Estimates for ideal, clean interfaces

* Ir₃Ge₇(110) (Im3̄m) on Mg₂Ge(110) (Fm3̄m): surrogate r2SCAN+rVV10 (remark: this method failed a lab check: work of separation) work of separation 1.87 J/m2
* CuZn(110) on a Ni₂B(112) (CuAl2 type) substrate: surrogate r2SCAN+rVV10 (remark: this method has passed no lab check, and failed one on pairs that react) work of separation 3.39 J/m2
* PtSb(101̄0) (P6₃/mmc) on CuGaSe₂(101) (I4̄2d): surrogate r2SCAN+rVV10 (remark: this method failed a lab check: work of separation) work of separation 0.63 J/m2
* LaMg(111) (Pm3̄m) on CaMg₂As₂(0001) (P3̄m1): surrogate r2SCAN+rVV10 (remark: this method failed a lab check: work of separation) work of separation 1.25 J/m2